Estimates, from a fitted model

For each compound: ML-estimated band gap [electron volts]; ML-estimated highest phonon frequency [THz]; ML-estimated atomic volume [Å³/atom]; ML-estimated enthalpy of formation [eV/atom]
Lu0.57Er0.43VO4: 3.64, 27.2, 13.02, -3.15
K0.6CaNa0.4Fe2F9: 3.82, 19.1, 13.85, -3.03
In4GeTe7: 0.95, 6.28, 34.0, -0.36
Cs3YBr6: 5.38, 5.55, 42.3, -2.19
AlInSeS2: 2.72, 14.9, 24.4, -1.00
Cs4Sr3Tb3Ag3Se11: 2.23, 6.05, 30.6, -1.69
WO(VO4): 1.60, 30.9, 13.59, -2.29
Sn0.6Pb0.4Br2: 3.16, 5.03, 31.3, -0.89